Properties predicted by machine learning for known or invented materials:

According to ML-r²SCAN, As1 Hg1 K15 O16 S3 Te4 in R3, rhombohedral has a shear modulus of 10.9 GPa.
According to ML-r²SCAN, the Be4 I1 P1 Te2 (102) surface in I-42m, tetragonal has a surface energy of 0.43 J/m².
According to ML-r²SCAN, the (130) surface of Hf2Rh5Sb in Pbam has a surface energy of 2.00 J/m².
According to ML-r2SCAN with hybrid band edges, an amorphous Hf₀.₉Ca₀.₁O₁.₉/AlGaAs₂ gate stack (remark: a learned potential made the glass; this method failed a lab check) has an electron barrier of 1.40 eV.
At the ML-r²SCAN level, the Ir1 Mg1 O6 Pb2 (11-2) surface in C2/m, monoclinic shows a surface energy of 0.92 J/m².
According to ML-HSE06 + spin-orbit coupling, the interface of AlAs₁₋ₓSbₓ (x = 0.4375) with GaAs₁₋ₓSbₓ (x = 0.5), coherently strained to (110)-oriented InAs₀.₅P₀.₅ (remark: this method failed a lab check) has a hole barrier from the first layer into the second of -0.49 eV.
According to ML-HSE06, on the structure from r2SCAN+U, Ca2 O8 Te3 in C2/c, monoclinic has an electronic permittivity of 3.43.
At the ML-r²SCAN level, Al1 Au1 Mn2 in Fm-3m, cubic shows a shear modulus of 41.4 GPa.
At the ML-r²SCAN level, Ba1 S3 Si1 in P2₁/c, monoclinic shows a shear modulus of 15.2 GPa.
According to ML-r2SCAN+rVV10, the La2 Pb1 S4 (100) surface in I-42d, tetragonal has an ionization potential of 5.01 eV.
At the ML-r²SCAN level, glassy Se₀.₆₃Ge₀.₁₉Te₀.₁₁Sb₀.₀₇ (remark: a learned potential made the glass) shows a static dielectric constant of 11.7.
According to ML-r²SCAN, glassy silicon aluminum oxynitride (Si₀.₆₅Al₀.₃₅O₀.₅₉₄N₀.₈₂₁) (remark: a learned potential made the glass) has a static dielectric constant of 8.1.